Every entry in this file is a machine-learned estimate of what the listed functional would return, not a calculated or measured result. Some random noise has been added.

The surrogate r2SCAN prediction for the dopant segregation energy of a single Mo interstitial at the interface that Si(111) forms with ErBi (remark: an idealized interface) is -1.47 eV.
The predicted interface segregation energy for one Nb atom in an interstitial position sitting between the Ga (α-gallium) film and the Si(110) surface (remark: an idealized interface), using surrogate r2SCAN, is about -2.70 eV.
This section concerns the nearest-neighbour configuration of an interstitial Ni atom and one H atom in an interstitial position in Si (Fd-3m), whose association energy (energy released on pairing, with all species neutral) in surrogate HSE06 is 1.5 eV.
Surrogate HSE06 predicts the pair binding energy for the H interstitial immediately neighbouring substitutional Sr on the Al site in AlAs (remark: all defects neutral) to be about 2.2 eV.
